A fitted model's guesses for known or invented materials (not simulated directly)

Crystal & Space group & System & Theory & Remark & Transition level above valence band (0/-1) [eV] \\
\hline
ZnGeP2 & I-42d, #122 & point defect V(P) & ML-r²SCAN with HSE06 band edges & further charges may be stable & 0.84 \\
Li3P7 & P212121, #19 & point defect C(P) & ML-HSE & further charges may be stable & 0.57 \\
RbZn2(HAsO4)(AsO4) & P-1 & N on O's site & ML-HSE & further charges may be stable & 2.92 \\
Ga2AsP & R3m, #160 & point defect Mg(Ga) & ML-HSE & further charges may be stable & 0.03 \\
GaAl7N8 & Cm, #8 & point defect V(N) & ML-r²SCAN with HSE06 band edges & further charges may be stable & 4.55 \\
hexagonal Dy2O3 & - & point defect Ca(Dy) & ML-r²SCAN with HSE06 band edges & further charges may be stable; 4f levels left out & 0.77 \\
MgSnN2 & I-42d, #122 & point defect C(N) & ML-r²SCAN with HSE06 band edges & further charges may be stable & 1.77 \\
SrMgP3O2N5 & P21/c & Al on Mg's site & ML-HSE & further charges may be stable & 5.02 \\
scheelite ZrGeO4 & - & point defect Sb(Ge) & ML-r²SCAN with HSE06 band edges & further charges may be stable & 4.42 \\
Ra3PF3 & P21/m, #11 & point defect F(i) & ML-HSE & further charges may be stable & 0.47 \\
CuCoO2 & R-3m & O vacancy & ML-HSE & further charges may be stable & 1.88 \\
BaAg2MgV2O8 & P-3 & interstitial H & ML-r²SCAN with HSE06 band edges & further charges may be stable & 3.78 \\
CdAlAsSe & R3m, #160 & point defect C(As) & ML-r²SCAN+rVV10 with HSE06 band edges & further charges may be stable & 0.05 \\
Ba2Ca(BO3)2 & C2/m, #12 & point defect Sr(Ca) & ML-DD-RSH-CAM & further charges may be stable & 7.07 \\
SrSn(PO4)2 & C2/c, #15 & point defect N(O) & ML-HSE & further charges may be stable & 2.64 \\
chalcopyrite CuBTe2 & - & point defect N(Te) & ML-HSE & further charges may be stable & 0.02 \\
CsScS2 & I-42d, #122 & point defect Mn(Sc) & ML-HSE & further charges may be stable & 1.48 \\
Sc4In2O9 & P-3c1, #165 & point defect Cu(Sc) & ML-HSE & further charges may be stable & 1.90 \\
Cu3AgP8 & P1 & P on Cu's site & ML-DD-RSH-CAM & further charges may be stable & 1.18 \\
K3MoO3(PO4) & C2/m, #12 & point defect Na(K) & ML-r²SCAN with HSE06 band edges & further charges may be stable & 4.86 \\
BaTi(BO3)2 & R-3, #148 & point defect Pd(Ti) & ML-HSE & further charges may be stable & 2.14 \\
SOBr2 & Pca21, #29 & point defect O(i) & ML-r²SCAN with HSE06 band edges & further charges may be stable & 1.83 \\
Cs2C2O4 & P21/c, #14 & point defect N(O) & ML-HSE & further charges may be stable & 3.15 \\
SrCu2O2 & I41/amd, #141 & point defect V(Cu) & ML-r²SCAN with HSE06 band edges & further charges may be stable & 0.44 \\
vacancy-ordered layered perovskite Cs3Bi2Br9 & - & point defect Sn(Bi) & ML-HSE & further charges may be stable & 1.72 \\
CuZr2N3 & P2/c, #13 & point defect Cu(i) & ML-r²SCAN+rVV10 with HSE06 band edges & further charges may be stable & 1.73 \\
KErO2 & R-3m, #166 & point defect Cl(O) & ML-r²SCAN with HSE06 band edges & further charges may be stable; 4f levels left out & 5.59 \\
Tl2SiF6 & P-3m1, #164 & point defect F(i) & ML-HSE & further charges may be stable & 1.76 \\
Y2SiO5 & C2/c, #15 & point defect Cr(Y) & ML-r²SCAN with HSE06 band edges & further charges may be stable & 4.45 \\
MgHgSe2 & P3m1 & Li on Mg's site & ML-HSE & further charges may be stable & 0.07 \\
Sr2Al2O5 & Ima2, #46 & point defect P(O) & ML-HSE & further charges may be stable & 2.27 \\
KNaGdScS4 & P21/c, #14 & point defect Cr(Sc) & ML-DD-RSH-CAM & further charges may be stable & 2.11 \\